Estimated by a model fitted to DFT

[ML-r2SCAN+rVV10] I4/mmm In(001) on Pm-3m Ca3SnO(110) (remark: this method failed a lab check: work of separation): work of separation = 1.1 J/m²
[ML-r2SCAN+rVV10] P63/mmc Cr2AlC(0001)/Pm-3m Ni3Si(100): work of separation = 5.7 J/m²
[ML-r2SCAN+rVV10] Fm-3m TbTe(100)/Fdd2 Ba3P4(110) (remark: this method failed a lab check: work of separation): work of separation = 0.7 J/m²
[ML-r2SCAN+rVV10] Pm-3m LaB6(111)/Fm-3m ThGe(100): work of separation = 1.6 J/m²